GaAs/AlSb$_{0.375}$As$_{0.625}$ heterostructure grown on GaAs$_{0.3125}$P$_{0.6875}$(001)
functional: ML-HSE06 with spin–orbit coupling
remark: this method failed a lab check
electron barrier from the first layer into the second: -0.4 eV

In0.3125Ga0.6875As/AlAs0.875P0.125 on InP(001)
functional: ML-HSE06 with spin–orbit coupling
remark: this method failed a lab check
electron barrier from the first layer into the second: 0.5 eV

In$_{0.3125}$Al$_{0.5625}$Ga$_{0.125}$N/Ga$_{0.3125}$Al$_{0.6875}$N heterostructure grown on GaN(0001)
functional: ML-HSE06 with spin–orbit coupling
remark: this method failed a lab check
electron barrier from the first layer into the second: 1.2 eV

In$_{0.25}$Al$_{0.25}$Ga$_{0.5}$As/Ge$_{0.9375}$Re$_{0.0625}$ heterostructure grown on InAs$_{0.625}$P$_{0.375}$(001)
functional: ML-HSE06 with spin–orbit coupling
remark: this method failed a lab check
electron barrier from the first layer into the second: -0.2 eV

In$_{0.1875}$Al$_{0.375}$Ga$_{0.4375}$N/In$_{0.125}$Al$_{0.125}$Ga$_{0.75}$N heterostructure grown on Al$_{0.625}$Ga$_{0.375}$N(0001)
functional: ML-HSE06 with spin–orbit coupling
remark: this method failed a lab check
electron barrier from the first layer into the second: -0.1 eV

Ga$_{0.1875}$In$_{0.8125}$As/GaSb$_{0.4375}$As$_{0.5625}$ heterostructure grown on InAs(001)
functional: ML-HSE06 with spin–orbit coupling
remark: this method failed a lab check
electron barrier from the first layer into the second: 0.4 eV

Hg$_{0.3125}$Zn$_{0.3125}$Cd$_{0.375}$S$_{0.1875}$Se$_{0.8125}$/GaSb heterostructure grown on GaSb(001)
functional: ML-HSE06 with spin–orbit coupling
remark: this method failed a lab check
electron barrier from the first layer into the second: 0.8 eV

In$_{0.1875}$Al$_{0.125}$Ga$_{0.6875}$N/Ga$_{0.3125}$Al$_{0.6875}$N heterostructure grown on AlN(0001)
functional: ML-HSE06 with spin–orbit coupling
remark: this method failed a lab check
electron barrier from the first layer into the second: 1.3 eV

Al$_{0.3125}$In$_{0.6875}$As/AlP$_{0.0625}$As$_{0.9375}$ heterostructure grown on InP(110)
functional: ML-HSE06 with spin–orbit coupling
remark: this method failed a lab check
electron barrier from the first layer into the second: 0.4 eV

Si$_{0.6875}$Ge$_{0.21875}$Sn$_{0.09375}$/Ge$_{0.90625}$Si$_{0.09375}$ heterostructure grown on Si$_{0.25}$Ge$_{0.75}$(001)
functional: ML-HSE06 with spin–orbit coupling
remark: this method failed a lab check
electron barrier from the first layer into the second: 0.3 eV

GaP$_{0.125}$As$_{0.875}$/In$_{0.5625}$Ga$_{0.4375}$As$_{0.3125}$P$_{0.6875}$ heterostructure grown on InP(001)
functional: ML-HSE06 with spin–orbit coupling
remark: this method failed a lab check
electron barrier from the first layer into the second: 0.0 eV

Ga$_{0.5625}$In$_{0.4375}$As/Al$_{0.875}$In$_{0.125}$P heterostructure grown on InP(001)
functional: ML-HSE06 with spin–orbit coupling
remark: this method failed a lab check
electron barrier from the first layer into the second: 0.3 eV

Cd$_{0.6875}$Zn$_{0.3125}$Se/In$_{0.625}$Al$_{0.1875}$Ga$_{0.1875}$As heterostructure grown on InP(001)
functional: ML-HSE06 with spin–orbit coupling
remark: this method failed a lab check
electron barrier from the first layer into the second: 0.0 eV

GaP$_{0.625}$As$_{0.375}$/InP heterostructure grown on InP(001)
functional: ML-HSE06 with spin–orbit coupling
remark: this method failed a lab check
electron barrier from the first layer into the second: -0.1 eV

Ga$_{0.1875}$In$_{0.8125}$As/In$_{0.375}$Ga$_{0.625}$As$_{0.5625}$Sb$_{0.4375}$ heterostructure grown on AlAs$_{0.25}$Sb$_{0.75}$(001)
functional: ML-HSE06 with spin–orbit coupling
remark: this method failed a lab check
electron barrier from the first layer into the second: 0.3 eV

In$_{0.25}$Ga$_{0.75}$As$_{0.125}$Sb$_{0.875}$/In$_{0.3125}$Ga$_{0.6875}$As$_{0.25}$Sb$_{0.75}$ heterostructure grown on InAs$_{0.625}$P$_{0.375}$(001)
functional: ML-HSE06 with spin–orbit coupling
remark: this method failed a lab check
electron barrier from the first layer into the second: -0.1 eV